1. Cs4TiO4 (P4_2/nmc, tetragonal): ML-DFT-HSE06 estimated band gap 4.34 eV
2. C14H8N2O8 (P-1, triclinic): ML-r²SCAN+rVV10 hole mass 7.8 m_e
3. Ba2Cu6P5 (I4/mmm, tetragonal): ML-DFT-r2SCAN plasma frequency 3.50 eV
4. rhombohedral CsICl2(12-32)/tetragonal SnO2(100): ML-r²SCAN+rVV10 with HSE06 band edges valence offset (film less substrate) 1.73 eV
5. cubic InAs(100) covered by tetragonal MoSi2(110): ML-r²SCAN+rVV10 (remark: this method failed a lab check) work of separation 1.76 J/m²
6. Al0.1875In0.8125As/InP0.8125As0.1875 on GaSb(110): ML-HSE06 with spin–orbit coupling (remark: this method failed a lab check) electron barrier from the first layer into the second 0.04 eV
7. ZnTe0.875S0.125/In0.4375Al0.5625As0.375P0.625 on GaAs(001): ML-HSE06 with spin–orbit coupling (remark: this method failed a lab check) electron barrier from the first layer into the second -0.38 eV
8. In9Sb7Se3 (Cm, monoclinic), (0 1 0) slab: ML-r²SCAN+rVV10 ionization potential 5.01 eV
9. CuBrO4·3H2O (P6_3mc, hexagonal): ML-DFT-HSE06 estimated band gap 3.39 eV
10. SRh6Si (P4/mmm), (112) surface: ML-DFT-r2SCAN surface energy 1.59 J/m²
11. ZnSe0.8125S0.1875/In0.3125Al0.1875Ga0.5P on GaAs(110): ML-HSE06 with spin–orbit coupling (remark: this method failed a lab check) electron barrier from the first layer into the second 0.26 eV
12. rhombohedral B(11-20) covered by pyrochlore Gd2Ti2O7(110), lattice match 2: ML-r²SCAN+rVV10 (remark: this method failed a lab check) work of separation 2.03 J/m²
13. ZrAu2GaSn (P4/nmm), (001) surface: ML-DFT-r2SCAN work function 4.58 eV
14. Re(0001) on LiCl(001) (rock salt structure): ML-r²SCAN+rVV10 with HSE06 band edges electron barrier 3.89 eV
15. Ba2GdZr3Co2 (P-4m2, tetragonal): ML-DFT-r2SCAN plasma frequency 2.43 eV
16. Zr28Zn12Si2C21 (P-1, triclinic), (0 0 1) slab: ML-RPBE adsorption energy of OH by RPBE -0.83 eV